Estimated by a model fitted to DFT

Within ML-predicted HSE06, Si on Ge's site next to interstitial Ge in germanium is found to have a binding energy (positive if they attract) (between neutral defects) of 0.41 eV. Within ML-HSE06, Cd on Ga's site next to S on O's site in beta-Ga2O3 (C2/m) is found to have a neutral binding energy of 0.88 eV. A nearest-neighbor pair of a K interstitial and interstitial Be in polar orthorhombic HfO2 was studied in ML-estimated HSE06, where its complex binding energy with E_F at mid-gap equals -0.14 eV. Within ML-predicted HSE06, a nearest-neighbor pair of an iron atom occupying a titanium site and fluorine at an oxygen site in rutile TiO2 is found to have a binding energy of the +3 complex of -0.05 eV. Within ML-estimated HSE06, the nearest-neighbour configuration of Mo at a site normally held by C and the F-on-C substitution in 4H-SiC (P63mc) is found to have a binding energy of the pair in charge state +3 of 0.47 eV. Interstitial vanadium complexed with interstitial lithium in indium phosphide was studied in ML-estimated HSE06, where its pair binding energy (Li_i⁺ + vanadium_i⁰ → (Li_i-vanadium_i)⁺, positive = bound) equals 0.24 eV. The Y_Hf-V_Hf complex in HfZrO4 (Pc) (an ordered alloy) was studied in ML-HSE06, where its fixed-charge binding energy (q = -5) equals -0.45 eV. Within ML-predicted HSE06, Mg on W's site next to interstitial Fe in bulk 2H-WS2 is found to have a binding energy associated with Mg_W(-1) + Fe_i(+2) → Mg_W–Fe_i(+1) of 1.9 eV. Within surrogate HSE06, a single Ni interstitial with the Hf_Al substitutional defect as its nearest neighbour in θ-Al2O3 is found to have a binding energy in the neutral charge state of 0.75 eV. Zinc substituting for lanthanum beside cadmium on the lanthanum site in hexagonal La2O3 was studied in ML-predicted HSE06, where its pair binding energy at total charge -2 equals 0.18 eV. Within ML-DFT-HSE06, a complex of Cl at an interstitial site and vanadium at an interstitial site in c-silicon is found to have an Eb (positive if bound) for neutral defects of 1.41 eV. Substitutional S on the N sublattice next to Zr in place of one Ga atom in wurtzite GaN (P63mc) was studied in estimated HSE06, where its pair binding energy for a Fermi level at the conduction band's bottom equals -0.73 eV. B on N's site next to La on B's site in h-BN (P63/mmc) was studied in ML-estimated HSE06, where its pair binding energy at total charge -2 equals 1.31 eV. A carbon atom occupying an oxygen site next to a sodium atom occupying a scandium site in bixbyite Sc2O3 was studied in estimated HSE06, where its binding energy for C_O(-2) + Na_Sc(-2) → C_O–Na_Sc(-4) equals -1.66 eV. Te on the O sublattice adjacent to the H interstitial in alpha-quartz SiO2 (P3221) was studied in surrogate HSE06, where its binding energy of the -1 complex equals 0.87 eV. Within ML-HSE06, one Si atom in place of a host Ga atom next to Na substituting for Ga in zinc-blende GaAs (F-43m) is found to have a stabilization energy of the pair in Na_Ga(-2) + Si_Ga(+1) → Na_Ga–Si_Ga(-1) of 0.69 eV. Within surrogate HSE06, a copper atom occupying a zirconium site beside substitutional calcium on the zirconium sublattice in zircon-type ZrSiO4 is found to have an association energy for Ca_Zr(-2) + Cu_Zr(-3) → Ca_Zr–Cu_Zr(-5) of -1.58 eV. The Lu_Zn-K_i complex in wurtzite ZnO was studied in surrogate HSE06, where its E_B (neutral) equals -0.45 eV. A vanadium interstitial defect next to substitutional Ge on the Si site in sinoite (disilicon dinitride oxide) was studied in ML-estimated DFT-HSE06, where its complex binding energy for (Ge_Si–vanadium_i)^0 formed from Ge_Si^0 + vanadium_i^0 (positive means attraction) equals 1.19 eV. Within estimated HSE06, an iron atom occupying a zinc site next to nitrogen in place of one tellurium atom in ZnTe (F-43m) is found to have a binding energy (positive if they attract) (Fermi level at the conduction band's bottom) of 0.23 eV. Within ML-estimated HSE06, substitutional Lu on the Zr site directly beside one Ba atom in place of a host Zr atom in monoclinic ZrO2 is found to have an energy lowering upon pairing, Ba_Zr(+1) + Lu_Zr(-1) → Ba_Zr–Lu_Zr(0) of 0.51 eV. Within ML-estimated HSE06, Mo on Sr's site next to interstitial K in tetragonal SrTiO3 is found to have a binding energy (positive if they attract) (Mo_Sr(-1) + K_i(+1) + e⁻ → Mo_Sr–K_i(-1)) of 0.34 eV. The 1NN complex of Si substituting for Cu with a single Si atom replacing Cu in cuprite Cu2O was studied in estimated HSE06, where its defect-pair binding energy for Si_Cu(0) + Si_Cu(+1) → Si_Cu–Si_Cu(+1) equals 0.18 eV. B occupying one Al site directly beside the Cu interstitial in B3 AlAs was studied in estimated HSE06, where its defect-pair binding energy for B_Al(0) + Cu_i(+1) → B_Al–Cu_i(+1) equals 0.2 eV.